Approximate values from a learned model for real and hypothetical materials (not calculations)

Task: estimate the ML-r2SCAN0 result for α-SrAl2O4 (remark: without LO-TO splitting).
Answer: top optical phonon 941 cm⁻¹

Q: What does ML-r2SCAN+rVV10 give for Pnma LaGaO3(100) on Cmcm Ga3S(110), fit 3 (remark: this method failed a lab check)?
A: The work of separation is 1.14 J/m².

Q: What does ML-r2SCAN+rVV10 give for the monoclinic PbGeS3 (20-1) surface (space group No. 12)?
A: The ionization potential is 5.77 eV.

Q: What does ML-r2SCAN give for tetragonal Ca2In4Ag5Au5 (space group No. 123)?
A: The energy of formation is -0.32 eV per atom.

Q: What does ML-r2SCAN+rVV10 give for the rhombohedral NbZrN2 (10-14) surface (space group No. 166)?
A: The work function is 2.53 eV.

Task: estimate the ML-r2SCAN result for orthorhombic Zr3TaBeMo3N8 (space group No. 44).
Answer: predicted band gap 0.00 eV

Task: estimate the ML-r2SCAN+rVV10 result for amorphous SiAlOxNy (Si:Al = 96:4, O:N = 65:35) (remark: a learned potential made the glass).
Answer: Young's modulus 130 GPa

Task: estimate the ML-r2SCAN with HSE06's shift result for amorphous Ge0.45Te0.07Se0.48 (remark: a learned potential made the glass; this method failed a lab check).
Answer: predicted Tauc gap 0.94 eV

Task: estimate the ML-r2SCAN+rVV10 result for YRuGaSb3 (space group Cmce).
Answer: energy of formation -0.50 eV per atom

Q: What does ML-r2SCAN+rVV10 give for the orthorhombic LiHg2Ge4I8Br (010) surface (space group No. 19)?
A: The surface energy is 0.19 J/m².

Task: estimate the ML-r2SCAN+U+rVV10 and HSE06 result for tetragonal CoMnO2 (space group No. 115).
Answer: static permittivity 9.5

Q: What does ML-r2SCAN give for amorphous Au47Si40Ti13 oxide (remark: a learned potential made the glass)?
A: The static dielectric constant is 9.8.